# Machine-learning estimates (not calculations)

Crystal	Symmetry	System	Theory	Remark	Result
TiC	Fm-3m	(111) surface	ML-r²SCAN	-	work function Φ 3.22 eV
PuRb$_{2}$Se$_{3}$	C2/m, #12	-	ML-r2SCAN+rVV10	-	formation enthalpy -1.59 eV atom⁻¹
VYN	P4/nmm, #129	(001) surface	an ML model of the study of adsorption in HSE06 (starting from r2SCAN's structures)	-	adsorption energy E$_{ads}$ of OH calculated with the HSE06 hybrid functional -2.16 eV
Ni$_{5}$CuGaHf	P2/m, #10	-	ML-r²SCAN	-	B$_{0}$ 192 GPa
U$_{3}$Be$_{2}$Cu$_{12}$Si$_{6}$Ni	Cmmm, #65	-	ML-r²SCAN	-	plasma frequency 2.32 eV
In$_{0.125}$Al$_{0.125}$Ga$_{0.75}$P/Al$_{0.1875}$Ga$_{0.8125}$As$_{0.1875}$P$_{0.375}$Sb$_{0.4375}$ interface, (001) orientation, at the in-plane lattice constant of Ge	-	-	ML-HSE06+SOC	this method failed a lab check	valence band offset of In$_{0.125}$Al$_{0.125}$Ga$_{0.75}$P with respect to Al$_{0.1875}$Ga$_{0.8125}$As$_{0.1875}$P$_{0.375}$Sb$_{0.4375}$ -0.70 eV
monoclinic arsenic triselenide (010) contacted by B2 HoMg(110)	-	-	ML-r2SCAN+rVV10 with HSE06 band edges	this method failed a lab check; 4f levels left out	n-SBH 1.15 eV
chromium(110) on orthorhombic perovskite-type yttrium orthoaluminate (001)	-	-	ML-r2SCAN+rVV10 with HSE06 band edges	-	n-SBH 2.86 eV